# Learned estimates of DFT results for known or invented materials

According to ML-r2SCAN, SrPd3Au2 (P6/mmm, no. 191) has an interband contribution to ε2 at 0.75 eV of 18.5. At the ML-r2SCAN level, Ni3VSe3S (R3m, no. 160) shows a N(EF) of 0.340 per eV per atom. At the ML-r2SCAN level, CuRh2Zr2 (P4/mbm, no. 127) shows a (ρλ)_max (worst transport axis) of 15.5 ×10⁻¹⁶ Ω m². At the ML-r²SCAN+rVV10 level, LiMn2As (P-4m2, no. 115) shows a cell volume per atom of 15.5 A^3/atom. At the ML-r2SCAN level, Y2Cu6Sn3 (P-62m, no. 189) shows a DFT+SOC formation energy of -0.27 eV/atom. At the ML-r²SCAN+rVV10 level, tetragonal CuInS2 (101) deposited on trigonal La2O3 (0001) shows a shortest distance across the interface of 2.06 Å. According to ML-r²SCAN shifted to the HSE06 gap, CsRbZnF4 (P21/m) has a lowest photon energy with direct absorption coefficient α_dir ≥ 1 μm⁻¹ of 7.36 eV. According to ML-r²SCAN+U shifted to the HSE06 gap, UBaO4 (I4_1/amd, no. 141) has a birefringence at 589 nm of 0.059. According to ML-r2SCAN, NbCoB4 (Cmmm, no. 65) has a magnetic moment per atom of 0.000 μ_B/atom. At the ML-HSE06 level, Cu2Mg(AsO4)2 (P2_1/c, no. 14) shows an energetic preference for ferromagnetism over the lowest-lying alternative ordering of -5 meV per magnetic atom. According to ML-r²SCAN+rVV10, ordered CdS0.875Se0.125 (F-43m, no. 216) has a zero-point energy (ZPE) of 31.2 meV/atom. At the ML-r2SCAN level, Ni2SnSb (Fm-3m) shows an interband contribution to ε2 at 0.75 eV of 15.6.